Estimates for ideal, clean interfaces

Within ML-r²SCAN+rVV10, Ta(110)/ThO2(110) (remark: this method failed a lab check: a work of adhesion's change between two substrates) is found to have an interfacial work of separation of 1.6 J m-2.
Within ML-r²SCAN+rVV10, Ni3Se2(10-11)/TaRu(111) is found to have an interfacial work of separation of 2.93 J m-2.
Fm-3m Pt(111) on Pm-3n Nb3Au(111) was studied in ML-r²SCAN+rVV10, where its interfacial work of separation equals 5.27 J m-2.
LaGa2(0001)/YI3(0001) was studied in ML-r²SCAN+rVV10 (remark: this method failed a lab check: work of separation), where its interfacial work of separation equals 0.97 J m-2.